Estimates, from a fitted model

Columns: ML-estimated volume per atom [Å³]; ML-estimated bulk modulus K [gigapascals]; ML-estimated linear coefficient of thermal expansion [ppm/K]
NiP8W: 14.79 151 8.6
Cr4AgAs3O12: 11.71 128 7.5
Ni2Cu2SeCl2O6: 13.88 56 12.5
Sr3YGeO3F7: 14.42 86 13.4
Ba2CrO3F4: 15.66 50.0 17.4
Rb2C4N4W: 20.4 17.3 30.4
OsScSrTe3: 27.4 49.0 12.2
La8Ta7S22: 21.1 92 11.2
Ta3W7: 16.52 277 5.3
Mg7Te2Cl6O8: 17.03 39.2 17.5
GeMo3S2O8: 15.92 34.8 10.6
FeP2H18C6Cl3: 11.02 11.0 28.2
NdMoH3C5Se8S: 21.0 17.7 18.1
BaLaGe5PtAu9: 19.75 104 15.8
Sc6CuGe2: 20.2 78 12.6
H9RhN3Br3 (P21/m): 12.60 17.3 29.2
Ba3HfS5: 28.3 48.8 12.7
BaV3O7 (Pnma): 13.22 45.8 14.8
Pr2Zr2Pd3S10: 20.3 79 11.6
Co2K2H2S2O11: 11.87 44.9 18.6
Cl19Cr3Sn5: 25.3 23.5 23.0
CdSe8Sn3Pb2: 26.9 36.8 15.6
Cs2C5S2Br8O5F6: 22.8 8.1 33.6
As2FeO6 (P42/mnm): 9.88 175 7.1